The (001) surface of Cs2EuCl4 (I4/mmm) was studied in ML-r2SCAN+rVV10, where its ionization potential (IP) equals 2.37 eV.

The (11-26) surface of rhombohedral vanadium monoselenide (R-3) was studied in ML-r2SCAN+rVV10, where its ionization potential (IP) equals 4.67 eV.